Estimates, from a fitted model

ML-estimated Debye characteristic temperature [K]
Ti₂AlC₀.₂₂N₀.₇₈ (#194) 720
SrMn₀.₄₅Cu₀.₅₅Sb₂ 216
Sc₀.₉₅P₀.₀₅ 359
Cu12Sb4Se13 (I-43m) 167
FeP2S4 279
YAlCu₂ 308
CoBr₃ 147
DyInS₃ 262
Nd₄SnIr₂S₁₂ 281
CsNi₂S₂ 198
Re₀.₉₇Mo₀.₀₃ 405
SiNi4Ga 405
Sr₀.₀₄₂₅Ba₀.₈₀₇₅Ir₄As₁₂ 305
ZnGe₀.₉Sn₀.₁As₂ 317
Ni₀.₃Co₁.₇B 556
BaGa₂SnS₆ 251
HoPdSi3 373
Y0.45Mo0.55B2 813
Li₂Pt₃Si 271
LuCuSe₂ 216
RbNb₂O₆ 382
LaSr₀.₇Ba₀.₃NiO₄ 381
BaCd₂ 153
N₄SiNi 689